Estimated by a model fitted to DFT

1. Rh(111) [Fm-3m]/HfW2(111) [Fd-3m]: ML-r²SCAN+rVV10 work of separation W_sep 6.15 J m⁻²
2. Fm-3m TaN(100) on P6/mmm NbAu2(10-11): ML-r²SCAN+rVV10 work of separation W_sep 2.67 J m⁻²
3. TaO2(110) [P42/mnm]/BiOCl(001) [P4/nmm]: ML-r²SCAN+rVV10 (remark: this method failed a lab check: work of separation) work of separation W_sep 0.64 J m⁻²
4. YSi2(10-10) [P6/mmm]/Al(110) [Fm-3m]: ML-r²SCAN+rVV10 work of separation W_sep 1.75 J m⁻²
5. P63mc InN(11-20) on Ibam Na3AgO2(110): ML-r²SCAN+rVV10 work of separation W_sep 1.3 J m⁻²
6. P6/mmm LaGa2(0001) on P-6m2 MoP(0001): ML-r²SCAN+rVV10 work of separation W_sep 3.95 J m⁻²
7. WB2(0001) [P63/mmc]/Sc2Se3(001) [Fddd]: ML-r²SCAN+rVV10 (remark: this method failed a lab check: work of separation) work of separation W_sep 1.77 J m⁻²
8. SrZrO3(110) [Pm-3m]/AlInAs2(112) [P-4m2] [zincblende (110)]: ML-r²SCAN+rVV10 work of separation W_sep 1.54 J m⁻²
9. Pt(001) deposited on cubic perovskite-structured KTaO3(110): ML-r²SCAN+rVV10 (remark: this method failed a lab check: a work of adhesion's change between two substrates) work of separation W_sep 1.07 J m⁻²
10. CuGaSe2(110) [I-42d]/InGaP2(100) [P-4m2] [zincblende (110)]: ML-r²SCAN+rVV10 work of separation W_sep 1.45 J m⁻²
11. TmAu(100) [Pm-3m]/W(110) [Im-3m]: ML-r²SCAN+rVV10 work of separation W_sep 3.51 J m⁻²
12. KZnF3(110) [Pm-3m]/Li3NbO4(110) [I-43m]: ML-r²SCAN+rVV10 work of separation W_sep 0.68 J m⁻²
13. P42/mnm TaO2(100) on P63/m Si3N4(10-10): ML-r²SCAN+rVV10 (remark: this method failed a lab check: work of separation) work of separation W_sep 1.69 J m⁻²
14. Co2FeAl(110) [Fm-3m]/Sr2NBr(10-14) [R-3m]: ML-r²SCAN+rVV10 (remark: this method failed a lab check: work of separation) work of separation W_sep 0.89 J m⁻²
15. Pnma SrCO3(101) on Fm-3m KF(100): ML-r²SCAN+rVV10 work of separation W_sep 0.52 J m⁻²
16. CuPd(110) deposited on rock salt-structured TaC(001): ML-r²SCAN+rVV10 (remark: this method has passed no lab check, and failed one on pairs that react) work of separation W_sep 2.81 J m⁻²